# Learned estimates of DFT results for known or invented materials

Crystal, Symmetry, System, Theory, Result
Mg3Se2S, Cc, (110) surface, ML-r2SCAN, ΔE_H* (r2SCAN) 1.84 eV
Si3Ti2YZn3, I4mm, (112)-oriented surface, ML-RPBE, energy of nitrogen adsorption with the revised Perdew–Burke–Ernzerhof (RPBE) functional -1.19 eV
SrRhGe3, I4mm, (100) surface, ML-RPBE, energy of hydrogen adsorption with the revised Perdew–Burke–Ernzerhof (RPBE) functional -0.08 eV
CuSiV, Pnma, (010)-oriented surface, ML-RPBE, energy of oxygen adsorption with the revised Perdew–Burke–Ernzerhof (RPBE) functional -1.19 eV